ML-r²SCAN gives Ba₂Ag₈S₇ [Pmn2₁, No. 31] a compression modulus of 50.6 GPa.